Rough figures, taken from calculations and perturbed at random

Compound & Space group & Case & Theory & Remark & Result \\
\hline
monoclinic HfO2 & - & S on O's site next to interstitial Li & approximate HSE06 & some electrons of S_O–Li_i(0) may be the host's own; a level of S_O–Li_i may be missing & reaction energy gain for S_O(0) + Li_i(0) → S_O–Li_i(0) 0.3 eV \\
CdTe & F-43m & +1 state of diffusing Mo interstitials, zinc-blende, unpaired electrons: 5 & approximate HSE06 & - & migration barrier (in all three dimensions) 0.15 eV \\
hexagonal GeO2 & - & interstitial H immediately neighbouring a single Hf atom replacing Ge & approximate HSE06 & the host may rearrange around Hf_Ge–H_i(-1); the host may rearrange around H_i(-1) & binding energy (positive if they attract) (Hf_Ge(0) + H_i(-1) → Hf_Ge–H_i(-1)) 0.53 eV \\
β-Ga2O3 & C2/m & substitutional Fe on the Ga site next to one F atom in place of a host O atom & approximate HSE06 & - & binding energy (positive if they attract) (F_O(+1) + Fe_Ga(0) → F_O–Fe_Ga(+1)) -0.58 eV \\